Estimates for ideal, clean interfaces

surrogate r²SCAN+rVV10 predicts that tetragonal LaCuOS(101) on an orthorhombic PbCl2(101) substrate has a work of separation of 0.75 J/m². surrogate r²SCAN+rVV10 predicts that hexagonal NiAs(10-10) on a monoclinic HfO2(10-1) substrate (remark: this method failed a lab check: work of separation) has a work of separation of 0.59 J/m². surrogate r²SCAN+rVV10 gives cubic RuAl(100) on a tetragonal AlGaAs2(112) [zincblende (110)] substrate (remark: this method failed a lab check: work of separation) a work of separation of 3.86 J/m². surrogate r²SCAN+rVV10 gives cubic CaS(100) on a spinel ZnCr2O4(100) substrate a work of separation of 1.51 J/m².